Surrogate-model predictions

tetragonal MnPd (001) on a cubic Pd3Sn (111) substrate | ML-predicted r2SCAN+rVV10 | separation work: 3.11 J/m2
monoclinic HfTe3 (001) on a rhombohedral Ba3As2O8 (01-12) substrate | ML-predicted r2SCAN+rVV10 (remark: this method failed a lab check: work of separation) | separation work: 0.38 J/m2
monoclinic BaBiO3 (10-1) on an orthorhombic CaCl2 (010) substrate | ML-predicted r2SCAN+rVV10 | separation work: 0.8 J/m2
P-3m1 Ta2C(0001) on Fm-3m ScB12(110) | ML-predicted r2SCAN+rVV10 | separation work: 5.04 J/m2